{"compound": "Nb3La(210) slab", "space_group": "Pm-3n", "method": "ML-DFT-r2SCAN", "WF [eV]": 3.29}